Crystal, Symmetry, System, Method, Result
KCuPaSe3, "P6_522, no. 179", (0001)-oriented surface, an ML model of the study of adsorption in HSE06+D4 (starting from r2SCAN+rVV10's structures), adsorption energy of O by HSE06+D4 0.0 eV
Ca3Mg7Ag4, "C2/m, no. 12", (1 1 2)-oriented surface, an ML model of the study of adsorption in HSE06+D4 (starting from r2SCAN+rVV10's structures), adsorption energy of CO by HSE06+D4 -0.8 eV
IrCu, "P6_3/mmc, no. 194", (10-10)-oriented surface, ML-RPBE, adsorption energy of N by RPBE 0.2 eV
MoPd9Cu2, "P4/mmm, no. 123", (1 1 2)-oriented surface, ML-DFT (r2SCAN), adsorption energy of H by r2SCAN -0.7 eV
Ti2SnO6, "P-3, no. 147", (0001)-oriented surface, an ML model of the study of adsorption in HSE06+D4 (starting from r2SCAN's structures), adsorption energy of H by HSE06+D4 0.1 eV
CuCdO2, "C2/m, no. 12", (1 0 0)-oriented surface, an ML model of the study of adsorption in HSE06 (starting from r2SCAN+rVV10's structures), adsorption energy of CO by HSE06 -0.3 eV
La4Pt9Cu27, C2/m, (001) surface, ML-RPBE, adsorption energy of N by RPBE 0.6 eV
Li3Hg5Bi, P-62m, (11-21) surface, an ML model of the study of adsorption in HSE06+D4 (starting from r2SCAN's structures), adsorption energy of CH3 by HSE06+D4 0.8 eV
Ba3Sr21Mo8N24, "P6_3/m, no. 176", (11-20)-oriented surface, ML-DFT (r2SCAN), adsorption energy of O by r2SCAN -2.1 eV
Fe3Pd3Si2, "R3m, no. 160", (11-20)-oriented surface, ML-RPBE, adsorption energy of N by RPBE -0.2 eV
La2AcPo3, "Immm, no. 71", (3 1 0)-oriented surface, ML-DFT (r2SCAN), adsorption energy of O by r2SCAN -2.1 eV
Sc2VIr5As2, "P4/mbm, no. 127", (1 0 0)-oriented surface, an ML model of the study of adsorption in HSE06+D4 (starting from r2SCAN's structures), adsorption energy of S by HSE06+D4 -2.8 eV